Surrogate-model predictions

## monoclinic HfO2, single Zr atom replacing Hf with the Be_Hf substitutional defect as its nearest neighbour
estimated HSE06 results
remark: shallow levels aren't counted
+2/+1 charge-state transition energy above the VBM: 0.17 eV

## α-Al2O3, vacant aluminum site beside a vacant aluminum site
ML-predicted HSE06 results
remark: shallow levels aren't counted
transition level for -5/-6 relative to the VBM: 2.99 eV

## Si, W interstitial in the +1 charge state, diamond-cubic
ML-predicted HSE06 results
activation energy for migration: 1.89 eV

## wurtzite ZnO, Ta substituting for Zn next to the Ti_Zn substitutional defect
estimated HSE06 results
remark: shallow levels aren't counted
ε(+3/+2) above the valence band maximum: 1.8 eV

## CuAu-type InGaAs2, V_In defect as a nearest neighbour of Se at a site normally held by As, an ordered alloy
estimated HSE06 results
remark: shallow levels aren't counted
position of the -1/-2 level above the VBM: 0.5 eV

## 4H-SiC (space group P63mc), vacancy on the Si site beside Zn replacing a Si atom
ML-estimated HSE06 results
binding energy at E_F = the valence band's top: 0.96 eV

## SiO2 (space group P3221), mobile interstitial Zr, q = +1, α-quartz
estimated r2SCAN results
diffusion barrier: 0.53 eV

## monoclinic ZrO2, Be_Zr-C_Zr pair
ML-HSE06 results
remark: shallow levels aren't counted
+3/+2 thermodynamic level (from VBM): 0.44 eV